Estimated by a model fitted to DFT

BiOBr (001)/monoclinic Al2O3 (100) stack by ML-r²SCAN+rVV10 → work of separation 0.27 J/m2
SrSn (001)/Ti2AlN (0001) stack by ML-r²SCAN+rVV10 → work of separation 2.11 J/m2
bcc W (100)/Hf (10-11) stack by ML-r²SCAN+rVV10 → work of separation 5.65 J/m2
Cu2GeTe3 (010)/Ru (10-11) stack by ML-r²SCAN+rVV10 → work of separation 2.37 J/m2
I4/mcm W5Si3(110) on Imm2 Cu2SnTe3(010) by ML-r²SCAN+rVV10 → work of separation 2.16 J/m2
ZrSiSe (001)/Nb4AlC3 (0001) stack by ML-r²SCAN+rVV10 → work of separation 2.11 J/m2
Cmcm Pd3Te2(010) on Pm-3m TbHg(110) by ML-r²SCAN+rVV10 → work of separation 2.5 J/m2
MnPt (110)/La2TiO5 (001) stack by ML-r²SCAN+rVV10 (remark: this method failed a lab check: work of separation) → work of separation 1.87 J/m2
Pm-3m TaIr3(100) on P63/mmc Ta2GaC(0001) by ML-r²SCAN+rVV10 → work of separation 6.81 J/m2
R-3m TlBiS2(01-12) on R-3m RbTmS2(10-11) by ML-r²SCAN+rVV10 → work of separation 0.69 J/m2
Pm-3n Nb3Au(110) on I41md NbAs(001) by ML-r²SCAN+rVV10 → work of separation 4.53 J/m2
Ti3AlC2 (0001)/SrPd5 (10-10) stack by ML-r²SCAN+rVV10 → work of separation 5.03 J/m2
Cr5B3 (112)/ZrS2 (0001) stack by ML-r²SCAN+rVV10 (remark: this method failed a lab check: work of separation) → work of separation 2.41 J/m2
Bi (01-12)/Si (110) stack by ML-r²SCAN+rVV10 (remark: this method failed a lab check: work of separation) → work of separation 1.49 J/m2
SrZn2P2 (0001)/Li2Te (111) stack by ML-r²SCAN+rVV10 → work of separation 0.56 J/m2
Ag (111)/Sr3V2O8 (01-15) stack by ML-r²SCAN+rVV10 (remark: this method failed a lab check: work of separation) → work of separation 0.73 J/m2
Co2FeSi (110)/ScRh3 (100) stack by ML-r²SCAN+rVV10 → work of separation 5.01 J/m2
LuRh2 (110)/Na (110) stack by ML-r²SCAN+rVV10 → work of separation 1.63 J/m2
CdZnTe2 (100) [zincblende (110)]/CuAlSe2 (110) stack by ML-r²SCAN+rVV10 → work of separation 0.36 J/m2
Pd4S (110)/Rh (110) stack by ML-r²SCAN+rVV10 → work of separation 4.24 J/m2
HoRh (100)/BaS (100) stack by ML-r²SCAN+rVV10 (remark: this method failed a lab check: work of separation) → work of separation 1.22 J/m2
Pm-3m Sc3InN(110) on Cmcm FeAl6(100) by ML-r²SCAN+rVV10 → work of separation 2.31 J/m2
P21/m Nb2Se3(10-1) on I41/amd WB(001) by ML-r²SCAN+rVV10 → work of separation 1.06 J/m2
NbGe2 (10-10)/hexagonal C (0001) stack by ML-r²SCAN+rVV10 → work of separation 0.8 J/m2